Learned estimates of DFT results for known or invented materials (not simulated directly).

We ran ML-r2SCAN meta-GGA on the (11-21) surface plane of Pd6Sn2S in P-62m and found that its surface energy is 1.0 J/m2. When K2SrTa2O7 in I4/mmm is calculated with ML-r2SCAN meta-GGA, the static dielectric constant is 46.